# ML estimates (not calculations)

- Na2C2O4 [Pbam]: ML-r²SCAN effective mass (holes) 4 mₑ
- Rb4CaMgH4Cl4 [I4/mmm]: ML-r²SCAN effective mass (holes) 3 mₑ
- Fr2Rb3Na4Li6Sb2As3 [P1, No. 1]: ML-r2SCAN+rVV10 effective mass (holes) 1.3 mₑ
- NiScTeO6 [P42nm]: ML-r2SCAN+U effective mass (holes) 2.4 mₑ
- K2Li2HfTe4 [C2/m]: ML-r2SCAN+rVV10 effective mass (holes) 0.5 mₑ
- CdIn2GeAs4 [I-42m, No. 121]: ML-r2SCAN+rVV10 effective mass (holes) 0.4 mₑ
- Na6CuCl8 [I4/mmm, No. 139]: ML-r²SCAN effective mass (holes) 6 mₑ
- Rb4Ca3H10 [I4/mmm, No. 139]: ML-r²SCAN effective mass (holes) 2.8 mₑ
- C5H13ClV2O [P21, No. 4]: ML-r2SCAN+rVV10 effective mass (holes) 24 mₑ
- Li2SnSe2S [Cmc21, No. 36]: ML-HSE06 with spin-orbit coupling where it matters, averaged at 300 K, over all directions average hole effective mass (HSE06) 1.2 mₑ
- GdSBr [P21/c, No. 14]: ML-r2SCAN+rVV10 effective mass (holes) 1.2 mₑ
- TiGa4SiO10 [C2/c, No. 15]: ML-r²SCAN effective mass (holes) 4 mₑ
- C4H20FO4P [I41/a]: ML-r2SCAN+rVV10 effective mass (holes) 21 mₑ
- Ag2TeSeS2 [Cmc21, No. 36]: ML-r²SCAN effective mass (holes) 1.7 mₑ
- CsLiPbSe2 [C2/m, No. 12]: ML-r2SCAN+rVV10 effective mass (holes) 2.4 mₑ
- K2Tl2PtO6 [C2/m, No. 12]: ML-r²SCAN effective mass (holes) 2.8 mₑ
- YPu2Mn3S8 [R-3m, No. 166]: ML-r²SCAN effective mass (holes) 4 mₑ
- BaV2O5 [Pmmn, No. 59]: ML-r2SCAN+U effective mass (holes) 8 mₑ
- CaSrH2Cl2 [P4mm, No. 99]: ML-r²SCAN effective mass (holes) 2.0 mₑ
- KIOF4 [Pnma, No. 62]: ML-r²SCAN effective mass (holes) 13 mₑ
- Ti12GeW2O32 [C2, No. 5]: ML-r2SCAN+rVV10 effective mass (holes) 5 mₑ
- LiCd3PS6 [Cc]: ML-r²SCAN effective mass (holes) 1.6 mₑ
- Ca2MgF6 [I-43m]: ML-r²SCAN effective mass (holes) 8 mₑ
- KY(NH2)4 [C2/c, No. 15]: ML-r²SCAN effective mass (holes) 5 mₑ
- Rb3Nb2NF10 [I4/mmm, No. 139]: ML-r2SCAN+rVV10 effective mass (holes) 10 mₑ
- SrGe2I6 [C2/m, No. 12]: ML-r2SCAN+rVV10 effective mass (holes) 1.3 mₑ
- indium(III) fluoride [Pc, No. 7]: ML-r²SCAN effective mass (holes) 8 mₑ
- CsNaMnAs2O6 [P21/c, No. 14]: ML-r2SCAN+U effective mass (holes) 22 mₑ
- PbGe2I6 [P-31m, No. 162]: ML-r2SCAN+rVV10 effective mass (holes) 1.0 mₑ
- SiZnCdO4 [Imma, No. 74]: ML-r²SCAN effective mass (holes) 1.9 mₑ
- Na2ZrI4Cl2 [C2/m, No. 12]: ML-r2SCAN+rVV10 effective mass (holes) 1.0 mₑ
- Sr3LaRe2O9 [Cm]: ML-r²SCAN effective mass (holes) 4 mₑ